Estimates for ideal, clean interfaces

NiSb2(010) on Fe(100) was studied in ML-estimated r²SCAN+rVV10, where its work of interfacial separation equals 2.59 J/m². ZrMo2(100) on Pd2Ge(10-10) was studied in ML-estimated r²SCAN+rVV10, where its work of interfacial separation equals 4.31 J/m². Within ML-estimated r²SCAN+rVV10, YZn(111) on Ni3P(101) is found to have a work of interfacial separation of 3.57 J/m². Within ML-estimated r²SCAN+rVV10, Rh(111) on K3P(10-10) (remark: this method failed a lab check: work of separation) is found to have a work of interfacial separation of 0.76 J/m². Hf3AlN(001) on CuScO2(10-10) was studied in ML-estimated r²SCAN+rVV10 (remark: this method failed a lab check: work of separation), where its work of interfacial separation equals 2.31 J/m². hexagonal Co(10-10) on ScGe2(021) was studied in ML-estimated r²SCAN+rVV10, where its work of interfacial separation equals 3.06 J/m². Pnnm InS(010) on F-43m InSb(110) was studied in ML-estimated r²SCAN+rVV10, where its work of interfacial separation equals 0.63 J/m². Within ML-estimated r²SCAN+rVV10, PtTe2(0001) on GeS(100) (remark: this method failed a lab check: work of separation) is found to have a work of interfacial separation of 0.35 J/m². Within ML-estimated r²SCAN+rVV10, V3B2(100) on AuSn4(010) is found to have a work of interfacial separation of 2.94 J/m². Within ML-estimated r²SCAN+rVV10, YB6(110) on YPd3(110) is found to have a work of interfacial separation of 4.52 J/m². Within ML-estimated r²SCAN+rVV10, NaCl(110) on CrSi2(10-10) is found to have a work of interfacial separation of 0.72 J/m². ErMg(110) on TiTe2(0001) was studied in ML-estimated r²SCAN+rVV10, where its work of interfacial separation equals 1.71 J/m². NiMnSb(100) on ThRh3(110) was studied in ML-estimated r²SCAN+rVV10, where its work of interfacial separation equals 4.13 J/m². Fd-3m YNi2(100) on Im-3m W(110) was studied in ML-estimated r²SCAN+rVV10, where its work of interfacial separation equals 4.16 J/m². Ag2O(100) on BAs(110) was studied in ML-estimated r²SCAN+rVV10, where its work of interfacial separation equals 1.35 J/m². Within ML-estimated r²SCAN+rVV10, NdS(100) on AlP(100) (remark: this method failed a lab check: work of separation) is found to have a work of interfacial separation of 1.53 J/m². a film of Ag(001) on MgB-terminated MgB2(10−14) was studied in ML-estimated r²SCAN+rVV10 (remark: this method has passed no lab check, and failed one on pairs that react), where its work of separation (WoS) equals 1.99 J/m². Sr(001) on YSi(111) (CrB structure) was studied in ML-estimated r²SCAN+rVV10 (remark: this method has passed no lab check, and failed one on pairs that react), where its work of separation (WoS) equals 1.08 J/m². Within ML-estimated r²SCAN+rVV10, LaMg3(111) on PrCd(100) is found to have a work of interfacial separation of 1.72 J/m². Ni2In3(01-11) on NdAlO3(11-20) was studied in ML-estimated r²SCAN+rVV10 (remark: this method failed a lab check: work of separation), where its work of interfacial separation equals 0.85 J/m². Within ML-estimated r²SCAN+rVV10, Au(110) on trigonal La2O3(0001) (remark: this method failed a lab check: work of separation) is found to have a work of interfacial separation of 0.85 J/m². SiTe2(10-10) on MoP2(111) was studied in ML-estimated r²SCAN+rVV10, where its work of interfacial separation equals 1.12 J/m². P-3m1 HfTe2(0001) on Fm-3m KI(100) was studied in ML-estimated r²SCAN+rVV10 (remark: this method failed a lab check: work of separation), where its work of interfacial separation equals 0.22 J/m². Within ML-estimated r²SCAN+rVV10, YMg(100) on BaHI(001) (remark: this method failed a lab check: work of separation) is found to have a work of interfacial separation of 0.5 J/m². Within ML-estimated r²SCAN+rVV10, NiSi2(110) on OsAl2(001) (remark: this method failed a lab check: work of separation) is found to have a work of interfacial separation of 2.31 J/m². Within ML-estimated r²SCAN+rVV10, Y3Ge5(010) on ScTaO4(010) (remark: this method failed a lab check: work of separation) is found to have a work of interfacial separation of 1.26 J/m². Ni2Ge(001) on AlB2(0001) was studied in ML-estimated r²SCAN+rVV10, where its work of interfacial separation equals 4.09 J/m². SrPd5(0001) on hexagonal NbN(10-10) was studied in ML-estimated r²SCAN+rVV10, where its work of interfacial separation equals 2.33 J/m². TiO2(112) [I41/amd] on BeSe(110) was studied in ML-estimated r²SCAN+rVV10, where its work of interfacial separation equals 1.13 J/m². Within ML-estimated r²SCAN+rVV10, Sn(101) on ScNbO4(110) (remark: this method failed a lab check: work of separation) is found to have a work of interfacial separation of 0.44 J/m². Pm-3m Pd3Sn(100) on P-3m1 MgBr2(0001) was studied in ML-estimated r²SCAN+rVV10 (remark: this method failed a lab check: work of separation), where its work of interfacial separation equals 0.51 J/m². Within ML-estimated r²SCAN+rVV10, PtIn2(111) on MgGeP2(100) (remark: this method failed a lab check: work of separation) is found to have a work of interfacial separation of 1.23 J/m².